Approximate values from a learned model for real and hypothetical materials:

| compound | space group | system | functional | remark | result |
|---|---|---|---|---|---|
| Mn3BiBr3 | I4132 | - | ML-r²SCAN+rVV10 | - | bulk modulus 21.1 GPa |
| Nb14SnSb | Cmcm | - | ML-r²SCAN | - | estimated band gap 0.00 eV |
| BeCo2SiTe8 | P2/c | - | ML-r²SCAN+rVV10 | - | plasma frequency 1.99 eV |
| Ge9O3Br10 | P2/m | - | ML-r²SCAN | - | estimated band gap 2.06 eV |
| Bi12SnO20 | I23 | Tl substitutional on Bi (Tl_Bi) | an ML model of the study of a defect (r²SCAN, against HSE06's band edges) | further charges may be stable | defect's formation energy in mid-gap, under the growth that favours it 0.89 eV |
| glassy S0.75In0.19Ga0.06 | - | - | ML-r²SCAN | a learned potential made the glass | static dielectric constant 11.5 |
| Cu2MoHfO4 | P-3m1 | Si substitutional on Mo (Si_Mo) | ML-DD-RSH-CAM | further charges may be stable | transition level above valence band (+1/0) 0.88 eV |
| Co4V2O9 | P-3c1 | - | ML-r²SCAN+U | - | formation energy -1.79 eV/atom |
| Ca14MnFeO16 | Pmmm | - | ML-r²SCAN+U | - | mean electron effective mass 1.68 m_e |
| junction between InP and AlAs0.125Sb0.875 (substrate: In0.75Al0.25As(001)) | - | - | ML-HSE06 + spin-orbit coupling | this method failed a lab check | electron barrier from the first layer into the second 0.78 eV |
| LaNd3Mg8Ga8 | P-1 | - | ML-r²SCAN | - | plasma frequency 2.70 eV |
| CuPd(110) on In2O3(01−12) (corundum structure) | - | - | ML-r²SCAN+rVV10 with HSE06 band edges | - | electron barrier 0.20 eV |
| In0.625Al0.25Ga0.125As/In0.75Ga0.25Sb on GaSb(110) | - | - | ML-HSE06 + spin-orbit coupling | this method failed a lab check | hole barrier from the first layer into the second -0.91 eV |
| amorphous Si22Ga8Se70 | - | - | ML-r²SCAN+D3 | a learned potential made the glass | formation energy -0.36 eV/atom |
| Si2O3 | R-3 | (0001) surface | ML-r²SCAN | - | ionization energy 6.27 eV |
| Cu2BeSnS4 | I-4 | neutral S vacancy, S-rich | ML-r²SCAN | - | formation energy 1.94 eV |
| Cs2InAsTe | Ima2 | - | ML-r²SCAN+rVV10 | - | mean electron effective mass 0.275 m_e |
| YAsBi4 | P21/m | - | ML-HSE | - | estimated band gap 0.00 eV |
| NbB on a CdS (0001) substrate | - | - | ML-r²SCAN | - | interface energy 0.87 J/m² |
| Cu (111) coating on orthorhombic perovskite-type LaInO3 (001) | - | - | ML-r²SCAN+rVV10 | this method failed a lab check | work of separation 1.40 J/m² |
| amorphous Si68Fe32 oxynitride with 12% N | - | - | ML-r²SCAN+rVV10 | a learned potential made the glass | formation energy -2.48 eV/atom |
| Ca2Al2Hf2O9 | Pbcn | - | ML-r²SCAN | - | hole mass 5.3 m_e |
| YTiN2 | C2/m | - | ML-r²SCAN | - | phonon-limited resistivity at 300 K 35.1 μΩ cm |
| Na5Sr3Ce2Si2N9 | C2/m | - | ML-r²SCAN | - | mean electron effective mass 11.6 m_e |
| Er3Si5 on diamond(001) | - | - | ML-r²SCAN | - | interface energy 3.60 J/m² |
| ZnWO4 (110) on a HfO2 (001) [Pbca] substrate | - | - | ML-r²SCAN+rVV10 | this method failed a lab check | work of separation 1.74 J/m² |
| Si (100) covered by Lu2Ti2O7 (110), coincidence cell 3 | - | - | ML-r²SCAN+rVV10 with HSE06 band edges | - | valence offset (film less substrate) -3.33 eV |
| 4H-SiC covered by a-Sn0.6Si0.4O2 | - | - | ML-r²SCAN with hybrid band edges | a learned potential made the glass; this method failed a lab check | electron barrier -0.93 eV |
| Zr5Te4 (110) on a CoAl (100) substrate | - | - | ML-r²SCAN+rVV10 | this method failed a lab check | work of separation 2.82 J/m² |
| Lu2Mn2AlB6N2 | Immm | - | ML-r²SCAN | - | formation energy -0.84 eV/atom |
| alumina | C2/m | Cr substitutional on Al (Cr_Al), at the defect's most favorable μ limit | ML-r²SCAN with HSE06 band edges | further charges may be stable | formation energy with Fermi level in mid gap 0.29 eV |
| In on a diamond (100) substrate | - | - | ML-r²SCAN with HSE06 band edges | this method failed a lab check | electron barrier 4.52 eV |